Machine-learning estimates, not calculations

crystal & functional & remark & result \\
\hline
cubic SrHg (100)/tetragonal In2S3 (001) interface & estimated r2SCAN+rVV10 & this method failed a lab check: work of separation & work of interfacial separation 2.2 J/m² \\
Pnma Ni2Ge(101) on P-3m1 Hf2N2S(01-11) & estimated r2SCAN+rVV10 & this method failed a lab check: work of separation & work of interfacial separation 1.6 J/m² \\
Pm-3n V3Sb(111) on P63/mmc Zr2N2S(0001) & estimated r2SCAN+rVV10 & this method failed a lab check: work of separation & work of interfacial separation 2.9 J/m² \\
cubic TiRu (111)/cubic GaP (111)B interface & estimated r2SCAN+rVV10 & this method failed a lab check: work of separation & work of interfacial separation 3.9 J/m² \\
orthorhombic TlI (010)/rhombohedral InF3 (01-12) interface & estimated r2SCAN+rVV10 & - & work of interfacial separation 0.4 J/m² \\
hexagonal Re (10-10)/cubic Ti3AlN (110) interface & estimated r2SCAN+rVV10 & - & work of interfacial separation 4.6 J/m² \\
cubic HfRu (110)/cubic TiW (100) [bcc (100)] interface & estimated r2SCAN+rVV10 & - & work of interfacial separation 4.2 J/m² \\
tetragonal TiAlN2 (001) [rock salt (100)]/tetragonal TiAl (001) interface & estimated r2SCAN+rVV10 & - & work of interfacial separation 4.9 J/m² \\
monoclinic MoO2 (10-1)/hexagonal NbGe2 (0001) interface & estimated r2SCAN+rVV10 & - & work of interfacial separation 1.6 J/m² \\
cubic LaMg3 (100)/tetragonal Ba2OTe (001) interface & estimated r2SCAN+rVV10 & this method failed a lab check: work of separation & work of interfacial separation 0.8 J/m² \\
cubic MgPd (100)/rhombohedral CaCN2 (01-12) interface & estimated r2SCAN+rVV10 & this method failed a lab check: work of separation & work of interfacial separation 0.8 J/m² \\
I4/mmm CsAuCl3(112) on F-43m GaSb(110) & estimated r2SCAN+rVV10 & - & work of interfacial separation 0.8 J/m² \\
cubic HfMo2 (100)/cubic PtIn2 (111) interface & estimated r2SCAN+rVV10 & - & work of interfacial separation 3.2 J/m² \\
AgMg(110) on TiC(110) (rock salt structure) & estimated r2SCAN+rVV10 & this method has passed no lab check, and failed one on pairs that react & work of separation (WoS) 2.7 J/m² \\
monoclinic Sr2Ru3O10 (100)/tetragonal ScPO4 (100) interface & estimated r2SCAN+rVV10 & this method failed a lab check: work of separation & work of interfacial separation 0.8 J/m² \\
Fd-3m LiGa(111) on P42/mnm TaO2(110) & estimated r2SCAN+rVV10 & - & work of interfacial separation 1.2 J/m² \\
hexagonal YCu5 (10-10)/orthorhombic Nb3B4 (001) interface & estimated r2SCAN+rVV10 & - & work of interfacial separation 3.7 J/m² \\
cubic PbS (111)/HfO2 (001) [Pbca] interface & estimated r2SCAN+rVV10 & - & work of interfacial separation 0.5 J/m² \\
cubic Rh (100)/tetragonal CsN3 (100) interface & estimated r2SCAN+rVV10 & this method failed a lab check: work of separation & work of interfacial separation 0.9 J/m² \\
P4/nmm ZrSiS(001) on I4/mmm TiGa3(001) & estimated r2SCAN+rVV10 & - & work of interfacial separation 1.3 J/m² \\
tetragonal Pt2Si (101)/orthorhombic RuAs2 (010) interface & estimated r2SCAN+rVV10 & this method failed a lab check: work of separation & work of interfacial separation 1.9 J/m² \\
trigonal Ag2F (01-11)/cubic ZrRu (100) interface & estimated r2SCAN+rVV10 & - & work of interfacial separation 3.7 J/m² \\
orthorhombic CaSO4 (001)/rhombohedral RbHoO2 (0001) interface & estimated r2SCAN+rVV10 & - & work of interfacial separation 0.2 J/m² \\
cubic Ir3Ge7 (110)/trigonal GeO2 (10-11) interface & estimated r2SCAN+rVV10 & this method failed a lab check: work of separation & work of interfacial separation 1.6 J/m² \\
W (100) [Pm-3n]/tetragonal Fe2B (001) interface & estimated r2SCAN+rVV10 & - & work of interfacial separation 6.2 J/m² \\
cubic ErMg (110)/cubic Ho2O3 (110) interface & estimated r2SCAN+rVV10 & this method failed a lab check: work of separation & work of interfacial separation 2.4 J/m² \\
TaN (10-10) [P-6m2]/rhombohedral BaSnF6 (10-10) interface & estimated r2SCAN+rVV10 & this method failed a lab check: work of separation & work of interfacial separation 0.4 J/m² \\
Ni(001) on Ni2B(112) (CuAl2 structure) & estimated r2SCAN+rVV10 & this method has passed no lab check, and failed one on pairs that react & work of separation (WoS) 4.4 J/m² \\
hexagonal Os (0001)/cubic YPtSb (100) interface & estimated r2SCAN+rVV10 & this method failed a lab check: work of separation & work of interfacial separation 2.6 J/m² \\
I4/m Hf5Te4(100) on I4/mmm Hf3Te2(001) & estimated r2SCAN+rVV10 & - & work of interfacial separation 0.4 J/m² \\
cubic InTe (111)/tetragonal WO3 (001) interface & estimated r2SCAN+rVV10 & this method failed a lab check: work of separation & work of interfacial separation 0.7 J/m² \\
orthorhombic NbB (010)/rhombohedral PdCoO2 (0001) interface & estimated r2SCAN+rVV10 & - & work of interfacial separation 5.6 J/m² \\